Crystal  Theory  Remark  Result
junction between InAs and Zn0.6875Cd0.3125S0.125Se0.625Te0.25, pseudomorphic on InP(001)  ML-HSE06+SOC  this method failed a lab check  conduction band offset of Zn0.6875Cd0.3125S0.125Se0.625Te0.25 with respect to InAs 0.65 eV
junction between Zn0.5625Mg0.4375S0.5Se0.5 and Mg0.3125Zn0.6875Se, pseudomorphic on Ge(110)  ML-HSE06+SOC  this method failed a lab check  conduction band offset of Zn0.6875Mg0.3125Se with respect to Zn0.5625Mg0.4375S0.5Se0.5 -0.07 eV
junction between GaAs and GaSb0.0625P0.9375, pseudomorphic on AlP0.875Sb0.125(110)  ML-HSE06+SOC  this method failed a lab check  conduction band offset of GaP0.9375Sb0.0625 with respect to GaAs 0.12 eV
AlAs/In0.1875Al0.8125As0.5625Sb0.4375 on Al0.4375Ga0.5625As(001)  ML-HSE06+SOC  this method failed a lab check  conduction band offset of In0.1875Al0.8125As0.5625Sb0.4375 with respect to AlAs -0.03 eV
junction between AlP0.125As0.875 and GaP0.6875As0.3125, pseudomorphic on GaP(110)  ML-HSE06+SOC  this method failed a lab check  conduction band offset of GaAs0.3125P0.6875 with respect to AlAs0.875P0.125 0.61 eV
In0.5625Ga0.4375P/Zn0.875Mg0.125Se on GaAs(001)  ML-HSE06+SOC  this method failed a lab check  conduction band offset of Zn0.875Mg0.125Se with respect to In0.5625Ga0.4375P 0.05 eV
In0.4375Al0.375Ga0.1875As/In0.25Ga0.75P on GaAs(001)  ML-HSE06+SOC  this method failed a lab check  conduction band offset of In0.25Ga0.75P with respect to In0.4375Al0.375Ga0.1875As 0.24 eV
junction between In0.1875Al0.3125Ga0.5P and Ge0.65625Si0.34375, pseudomorphic on Si0.375Ge0.625(001)  ML-HSE06+SOC  this method failed a lab check  conduction band offset of Si0.34375Ge0.65625 with respect to In0.1875Al0.3125Ga0.5P -0.04 eV
junction between In0.1875Al0.8125As0.8125Sb0.1875 and Ga0.8125Al0.1875Sb, pseudomorphic on In0.75Al0.25As(001)  ML-HSE06+SOC  this method failed a lab check  conduction band offset of Al0.1875Ga0.8125Sb with respect to In0.1875Al0.8125As0.8125Sb0.1875 0.16 eV
junction between Ga0.6875In0.3125As and In0.3125Al0.6875As0.9375P0.0625, pseudomorphic on GaAs(001)  ML-HSE06+SOC  this method failed a lab check  conduction band offset of In0.3125Al0.6875As0.9375P0.0625 with respect to In0.3125Ga0.6875As 0.51 eV
junction between In0.0625Al0.4375Ga0.5As0.6875Sb0.3125 and Ga0.625In0.375As, pseudomorphic on GaAs(001)  ML-HSE06+SOC  this method failed a lab check  conduction band offset of In0.375Ga0.625As with respect to In0.0625Al0.4375Ga0.5As0.6875Sb0.3125 -0.66 eV
junction between Ga0.625Al0.375As and Mg0.6875Zn0.3125S, pseudomorphic on GaAs(001)  ML-HSE06+SOC  this method failed a lab check  conduction band offset of Zn0.3125Mg0.6875S with respect to Al0.375Ga0.625As -0.01 eV
junction between In0.3125Ga0.6875As0.75Sb0.25 and GaAs, pseudomorphic on GaAs(001)  ML-HSE06+SOC  this method failed a lab check  conduction band offset of GaAs with respect to In0.3125Ga0.6875As0.75Sb0.25 0.20 eV
junction between Zn0.25Cd0.5Mg0.25S and Ga0.1875Al0.8125As, pseudomorphic on Si0.25Ge0.75(110)  ML-HSE06+SOC  this method failed a lab check  conduction band offset of Al0.8125Ga0.1875As with respect to Zn0.25Cd0.5Mg0.25S 0.52 eV
junction between Al0.5In0.5As and GaSb0.4375As0.5625, pseudomorphic on In0.25Al0.75As(001)  ML-HSE06+SOC  this method failed a lab check  conduction band offset of GaAs0.5625Sb0.4375 with respect to In0.5Al0.5As -0.01 eV
GaSb/Al0.5Ga0.5As0.375Sb0.625 on In0.625Al0.375As(001)  ML-HSE06+SOC  this method failed a lab check  conduction band offset of Al0.5Ga0.5As0.375Sb0.625 with respect to GaSb 0.10 eV
junction between AlP0.375As0.625 and Al0.6875In0.3125As, pseudomorphic on AlSb(001)  ML-HSE06+SOC  this method failed a lab check  conduction band offset of In0.3125Al0.6875As with respect to AlAs0.625P0.375 0.27 eV
GaAs0.3125Sb0.6875/In0.5Al0.5As0.375P0.625 on In0.625Al0.375As(001)  ML-HSE06+SOC  this method failed a lab check  conduction band offset of In0.5Al0.5As0.375P0.625 with respect to GaAs0.3125Sb0.6875 0.18 eV
In0.1875Al0.8125As0.625P0.375/Ge on Si0.5Ge0.5(110)  ML-HSE06+SOC  this method failed a lab check  conduction band offset of Ge with respect to In0.1875Al0.8125As0.625P0.375 0.11 eV
junction between InP0.6875As0.3125 and Al0.9375Ga0.0625As0.4375Sb0.5625, pseudomorphic on InP(001)  ML-HSE06+SOC  this method failed a lab check  conduction band offset of Al0.9375Ga0.0625As0.4375Sb0.5625 with respect to InAs0.3125P0.6875 0.79 eV
Si0.03125Ge0.96875/Al0.5Ga0.5As0.8125Sb0.1875 on Ge(110)  ML-HSE06+SOC  this method failed a lab check  conduction band offset of Al0.5Ga0.5As0.8125Sb0.1875 with respect to Si0.03125Ge0.96875 0.17 eV
junction between GaAs and In0.1875Ga0.8125As0.625P0.375, pseudomorphic on Al0.25Ga0.75As(001)  ML-HSE06+SOC  this method failed a lab check  conduction band offset of In0.1875Ga0.8125As0.625P0.375 with respect to GaAs 0.02 eV
Hg0.125Mg0.875Te/InSb on CdTe(001)  ML-HSE06+SOC  this method failed a lab check  conduction band offset of InSb with respect to Hg0.125Mg0.875Te -1.02 eV
junction between In0.1875Al0.0625Ga0.75As and In0.0625Ga0.9375As0.8125P0.1875, pseudomorphic on GaAs(001)  ML-HSE06+SOC  this method failed a lab check  conduction band offset of In0.0625Ga0.9375As0.8125P0.1875 with respect to In0.1875Al0.0625Ga0.75As 0.15 eV